Estimated by a model fitted to DFT

ML-predicted HSE06 gives the complex formed by a Ta dopant on a Hf site and the Fe interstitial (Ta(Hf)–Fe(i)) in m-HfO2 an E_b for Ta(Hf)^{1+} + Fe(i)^{3+} → (Ta(Hf)–Fe(i))^{4+} (positive = bound) of -0.62 eV.

ML-estimated HSE06 gives interstitial Mn (Mn(i)) diffusion in 4H-CSi (q = 0) a migration barrier of 2.29 eV.